ML-r2SCAN+rVV10 gives amorphous Sn52Sb20Zn15Al13 oxide (remark: a learned potential made the glass) an E of 123 GPa. ML-r2SCAN+rVV10 gives amorphous Si24Ge6Se34Te36 (remark: a learned potential made the glass) an E of 14.4 GPa. ML-r2SCAN+rVV10 gives amorphous Si0.65Se0.28S0.07 (remark: a learned potential made the glass) an E of 51.9 GPa. ML-r2SCAN+rVV10 gives amorphous Ge28Sb19Se53 (remark: a learned potential made the glass) an E of 23.4 GPa. ML-r2SCAN+rVV10 predicts that amorphous W64Si36 at 2.324 g/cm³ (remark: a learned potential made the glass) has an E of 242 GPa. ML-r2SCAN+rVV10 gives amorphous TeOxNy (O:N = 77:23) (remark: a learned potential made the glass) an E of 44.6 GPa. ML-r2SCAN gives amorphous Ca0.62Ti0.32W0.06 (remark: a learned potential made the glass; the modulus is about 15% above a fully relaxed glass's) an E of 23.6 GPa. ML-r2SCAN+rVV10 predicts that amorphous Ti0.41La0.35Si0.24O1.825 (remark: a learned potential made the glass) has an E of 90 GPa. ML-r2SCAN+rVV10 predicts that amorphous Hf35In33Sn29Zn3 oxide (remark: a learned potential made the glass) has an E of 125 GPa. ML-r2SCAN+rVV10 predicts that amorphous Ge48N28Zn24 oxide (remark: a learned potential made the glass) has an E of 55 GPa. ML-r2SCAN+rVV10 predicts that amorphous In0.25Si0.14Te0.61 (remark: a learned potential made the glass) has an E of 22.8 GPa. ML-r2SCAN gives amorphous Fe0.56K0.2W0.19Y0.05 (remark: a learned potential made the glass; the modulus is about 15% above a fully relaxed glass's) an E of 47.7 GPa. ML-r2SCAN+rVV10 predicts that amorphous Si0.57Se0.43 (remark: a learned potential made the glass) has an E of 38.8 GPa. ML-r2SCAN+rVV10 predicts that amorphous Si0.54Ge0.31P0.15O2.075 (remark: a learned potential made the glass) has an E of 58 GPa. ML-r2SCAN+rVV10 predicts that amorphous Sn0.68Mg0.15Ga0.09Zn0.08O1.725 (remark: a learned potential made the glass) has an E of 128 GPa. ML-r2SCAN+rVV10 gives amorphous Sn0.72Hf0.28O2 (remark: a learned potential made the glass) an E of 134 GPa.